Machine-learning estimates, not calculations

film of erbium oxyselenide (0001) on bismuth dioxide (111)
functional: ML-estimated r2SCAN+rVV10
separation work: 1.8 J/m2

I4/mmm In(101) on P21/m ZrTe3(001)
functional: ML-estimated r2SCAN+rVV10
separation work: 0.6 J/m2

film of tungsten mononitride (101̄0) on DyNiSb(100)
functional: ML-estimated r2SCAN+rVV10
remark: this method failed a lab check: work of separation
separation work: 2.1 J/m2

Pnma SrRuO3(010) on Fm-3m CeO2(110)
functional: ML-estimated r2SCAN+rVV10
remark: this method failed a lab check: work of separation
separation work: 1.7 J/m2

film of Cu₂CdGeTe₄(001) on scandium nitride (100)
functional: ML-estimated r2SCAN+rVV10
separation work: 0.9 J/m2

P-3m1 Sc2C(0001) on Pnnm InS(010)
functional: ML-estimated r2SCAN+rVV10
remark: this method failed a lab check: work of separation
separation work: 3.3 J/m2

film of bcc tungsten(110) on tungsten mononitride (101̄2)
functional: ML-estimated r2SCAN+rVV10
separation work: 5.3 J/m2

film of Ir₄Si₅(001) on diplatinum silicide (101)
functional: ML-estimated r2SCAN+rVV10
separation work: 3.2 J/m2